# A fitted model's guesses

* MgCr$_{2}$Ge$_{4}$O$_{12}$ [No. 5]: ML-r2SCAN+U elastic tensor component C$_{11}$ 203 GPa
* ZnAl$_{14}$P$_{16}$ [No. 121]: ML-r2SCAN+rVV10 elastic tensor component C$_{33}$ 132 GPa
* Na3V6CrTe2Cl20 [R3m]: ML-r2SCAN+U+rVV10 shifted to the HSE06 gap direct absorption edge (α = 10 μm⁻¹) 1.73 eV
* Cs$_{2}$KIrBr$_{6}$ [No. 164]: ML-r2SCAN+rVV10 shifted to the HSE06 gap direct absorption edge (α = 1 μm⁻¹) 3.58 eV
* RhSn$_{2}$ contact to GaN (000$\bar{1}$): ML-r2SCAN with HSE06 band edges (remark: this method failed a lab check) hole injection barrier 1.46 eV
* C$_{17}$H$_{14}$BrNO [No. 4]: ML-r2SCAN+SOC magnitude of the valence-band spin splitting 0.01 meV
* Hf4Se5S [C2/m]: ML-DFT-r2SCAN CIE 1976 lightness 76.6
* Y$_{3}$Mg$_{4}$Si$_{4}$ [No. 71]: ML-DFT-r2SCAN reflectance at the dip minimum 44.4 %
* Rb$_{2}$PuCl$_{5}$ [No. 62]: ML-r2SCAN+U K 20 GPa
* Ca$_{3}$Ta$_{4}$Fe$_{2}$Ni$_{3}$ [No. 8]: ML-DFT-r2SCAN absorption cross section per particle volume (C$_{abs}$/V) for a small sphere immersed in water, 700 to 1350 nm 5.03 μm²/μm³
* Sc$_{4}$RhPt$_{2}$Zn [No. 166]: ML-DFT-r2SCAN imaginary part of the dielectric function at 633 nm 7.7
* Y2PtZn [Amm2]: ML-DFT-r2SCAN solar absorptance of an opaque sample 37.2 %
* PtCr$_{2}$ [No. 190]: ML-DFT-r2SCAN elastic tensor component C$_{12}$ 87 GPa
* SrAl$_{2}$SiO$_{6}$ [No. 9]: ML-DFT-r2SCAN maximum longitudinal piezoelectric voltage coefficient 52 mV m/N
* Rh$_{2}$CuZn [No. 123]: ML-DFT-r2SCAN 650 nm reflectance 58.9 %
* PdAs$_{2}$ (100)/YH$_{2}$ (111): ML-r2SCAN+rVV10 contact potential difference (CPD) 2.19 eV